## Si0.13As0.06Sb0.29Se0.52 glass
an ML model of a learned potential results
density ρ: 4.47 g/cc

## amorphous Si82Al18 oxynitride with 10% N
an ML model of a learned potential results
density ρ: 2.37 g/cc